| Formula | Method | Remark | Electron barrier from the first layer into the second [eV] |
|---|---|---|---|
| Ga0.5625In0.4375Sb/Ga0.5625Al0.4375Sb heterojunction, (001) orientation, at the in-plane lattice constant of In0.25Al0.75Sb | ML-HSE06 + SOC | this method failed a lab check | 0.5 |
| Al0.0625Ga0.9375As0.75P0.25/Ga0.5Al0.5As heterojunction, (001) orientation, at the in-plane lattice constant of GaAs | ML-HSE06 + SOC | this method failed a lab check | 0.2 |
| Al0.9375In0.0625Sb/Ga0.25In0.75As heterojunction, (001) orientation, at the in-plane lattice constant of GaSb | ML-HSE06 + SOC | this method failed a lab check | -1.4 |
| Al0.5In0.5As/InP0.5625As0.4375 heterojunction, (001) orientation, at the in-plane lattice constant of InAs0.5P0.5 | ML-HSE06 + SOC | this method failed a lab check | -0.4 |
| GaAs/Si heterojunction, (001) orientation, at the in-plane lattice constant of GaAs0.625P0.375 | ML-HSE06 + SOC | this method failed a lab check | -0.6 |
| In0.125Al0.875As0.0625Sb0.9375/In0.9375Ga0.0625As0.625P0.375 heterojunction, (001) orientation, at the in-plane lattice constant of In0.625Al0.375As | ML-HSE06 + SOC | this method failed a lab check | -0.9 |
| Hg0.5625Cd0.3125Mg0.125Te/Hg0.125Cd0.875Se0.0625Te0.9375 heterojunction, (001) orientation, at the in-plane lattice constant of CdTe | ML-HSE06 + SOC | this method failed a lab check | 0.3 |
| In0.75Al0.25As0.875Sb0.125/InP heterojunction, (001) orientation, at the in-plane lattice constant of InP | ML-HSE06 + SOC | this method failed a lab check | 0.1 |